ML-evGW0 gives Al2Bi2Se3O3 (P21, No. 4) a predicted band gap of 2.6 eV.
ML-G0W0 with spin-orbit coupling predicts that Zn4GaAlAs2Se4 (C2, No. 5) has a predicted band gap of 2.3 eV.
ML-HSE06 gives Mn3Fe4As4S3O25 (P21/c, No. 14) a predicted band gap of 2.9 eV.
ML-HSE06 gives CsNaTlCl5 (Cm) a predicted band gap of 3.3 eV.
ML-HSE06 gives Rh2Pd6Zn (P42/mnm, No. 136) a predicted band gap of 0.0 eV.
ML-HSE06 gives Rb3AuTe2 (R-3c, No. 167) a predicted band gap of 2.8 eV.
ML-HSE06 predicts that Fe5GaGe2 (P42/m, No. 84) has a predicted band gap of 0.0 eV.
ML-HSE06 gives RbTaW2Se6 (P63/mcm, No. 193) a predicted band gap of 1.7 eV.
ML-HSE06 gives MgAgSb (magnesium silver antimonide) (P63/mmc, No. 194) a predicted band gap of 0.0 eV.
ML-HSE06 predicts that NaCaCoH6 (F-43m, No. 216) has a predicted band gap of 4.4 eV.
ML-HSE06 gives Ta4VBiO14 (Cmm2) a predicted band gap of 3.1 eV.
ML-HSE06 gives CrBi4Sb2As5O19 (P-1, No. 2) a predicted band gap of 3.4 eV.
ML-HSE06 predicts that Ag2ScO4 (C2/c, No. 15) has a predicted band gap of 1.5 eV.
ML-HSE06 predicts that BeAl6SiAs8 (Pmn21) has a predicted band gap of 2.0 eV.
ML-HSE06 predicts that Ba4MnRuO8 (Cmmm, No. 65) has a predicted band gap of 1.7 eV.
ML-HSE06 gives Fe2ScIrO6 (P6322, No. 182) a predicted band gap of 2.0 eV.
ML-HSE06 gives Ba2MnScO6 (P-62m, No. 189) a predicted band gap of 0.0 eV.
ML-DD-RSH-CAM with spin-orbit coupling gives Ba2SrSO6 (C2/m, No. 12) a predicted band gap of 7.7 eV.
ML-HSE06 gives La2Rh2PbO8 (P-1) a predicted band gap of 1.2 eV.
ML-HSE06 gives Fr2LiHoF6 (P21/c, No. 14) (remark: 4f levels left out) a predicted band gap of 8.7 eV.
ML-HSE06 gives AgZn4Ga5 (P-6) a predicted band gap of 0.0 eV.
ML-HSE06 gives Rb3YAc2S6 (C2/m, No. 12) a predicted band gap of 3.6 eV.
ML-HSE06 gives Rb3La2V3O12 (C2/c, No. 15) a predicted band gap of 5.1 eV.
ML-HSE06 gives Mg3Al4B2O12 (C2/c, No. 15) a predicted band gap of 7.0 eV.